{"compound": "F4H12N2S2Zn", "space_group": "C2/c, No. 15", "method": "ML-r2SCAN+rVV10", "remark": "without LO-TO splitting", "highest optical phonon frequency at Γ [1/cm]": 3624}
{"compound": "a-Ta0.6Ba0.4O1.9/4H-SiC heterojunction", "method": "ML-r2SCAN with hybrid band edges", "remark": "a learned potential made the glass; this method failed a lab check", "conduction band discontinuity (barrier for electrons) [eV]": 0.43}
{"compound": "Ba2CuGe2O7", "space_group": "P-421m", "system": "at 300 K", "method": "ML-DFT (r2SCAN)", "phonon thermal conductivity of the isotopically pure crystal [W/mK]": 1.29}
{"compound": "two-layer GaSiS3", "method": "ML-r2SCAN+rVV10", "remark": "this method failed a lab check", "interfacial work of separation [J/m^2]": 0.248}
{"compound": "Tb3CuSnSe7", "space_group": "P63", "method": "ML-DFT (r2SCAN)", "hole eff. mass [m_e]": 0.98}
{"compound": "Rb8Ac7ScO16", "space_group": "R-3m, No. 166", "method": "ML-DFT (r2SCAN)", "compression modulus [GPa]": 66}
{"compound": "AgHg3SbO6", "space_group": "R-3c", "method": "ML-DFT (r2SCAN)", "electron band mass [m_e]": 0.41}
{"compound": "a-Ge0.51S0.36Si0.13", "method": "ML-r2SCAN+D3", "remark": "a learned potential made the glass", "formation energy per atom (ΔE_f) [eV per atom]": -0.16}
{"compound": "β-(Al0.375Ga0.625)2O3/β-Al0.25In0.25Ga1.5O3 heterojunction grown on β-Al0.5In0.5GaO3(001)", "method": "an ML model of a dielectric-dependent hybrid + spin-orbit coupling", "remark": "this method failed a lab check", "valence band step from β-Al0.25In0.25Ga1.5O3 to β-Al0.75Ga1.25O3 [eV]": -0.02}
{"compound": "CdHg2Se3", "space_group": "Imm2", "system": "Hg vacancy, in the growth that favours it most", "method": "ML-r2SCAN+rVV10 with HSE06 band edges", "remark": "further charges may be stable", "formation energy (E_F = E_g/2) [eV]": 1.50}
{"compound": "Cs5Mg3HCl10", "space_group": "P63cm, No. 185", "method": "ML-hybrid DFT (HSE06)", "estimated band gap [eV]": 5.81}
{"compound": "Zn0.1875Cd0.8125Se/In0.625Al0.375As0.875Sb0.125 on InP(001)", "method": "ML-HSE06 + spin-orbit coupling", "remark": "this method failed a lab check", "conduction band step from Zn0.1875Cd0.8125Se to In0.625Al0.375As0.875Sb0.125 [eV]": 0.32}